Estimates for ideal, clean interfaces

Hf$_{2}$Si (101) [I4/mcm] on Ti$_{3}$AlC$_{2}$ (0001) [P6$_{3}$/mmc] was studied in ML-predicted r2SCAN+rVV10, where its work of interfacial separation equals 3.7 J/m^2. Pnma Pt3Ge2(101) on I41/a SrMoO4(112) was studied in ML-predicted r2SCAN+rVV10 (remark: this method failed a lab check: work of separation), where its work of interfacial separation equals 0.6 J/m^2. Within ML-predicted r2SCAN+rVV10, SiC (110) [F-43m] on Ca$_{2}$AsI (0001) [R-3m] is found to have a work of interfacial separation of 0.4 J/m^2. Within ML-predicted r2SCAN+rVV10, W$_{5}$Si$_{3}$ (100) [I4/mcm] on NbGa$_{3}$ (101) [I4/mmm] is found to have a work of interfacial separation of 3 J/m^2.